Machine-learning estimates, not calculations

| Crystal | Case | Theory | Binding energy of the pair in charge state -2 [eV] |
|---|---|---|---|
| cubic diamond (C) | nearest-neighbour configuration of a vacancy on the C sublattice and Ge at a site normally held by C | ML-HSE06 | 8.46 |